Rough figures, taken from calculations and perturbed at random

* romarchite (OSn), complex of Sn-site K and a Sn-site vacancy: approximate HSE (remark: the host may rearrange around K_Sn–v_Sn(-1); at or just beyond a band edge in HSE06) (−1/−3) charge transition level above the VBM -0.13 eV